Machine-learning estimates, not calculations

- LiF(110) covered by W(110): ML-r2SCAN+rVV10 (remark: this method failed a lab check: a work of adhesion's change between two substrates) work of separation 0.69 J/m²
- hexagonal SrPd5(11-21)/corundum-type Mg4Nb2O9(0001) junction: ML-r2SCAN+rVV10 (remark: this method failed a lab check: work of separation) work of separation 1.15 J/m²
- cubic Rb2TeCl6(111)/hexagonal BN(0001) junction: ML-r2SCAN+rVV10 work of separation 0.25 J/m²
- grossite CaAl4O7(100)/cubic AlAs(100) junction: ML-r2SCAN+rVV10 work of separation 1.33 J/m²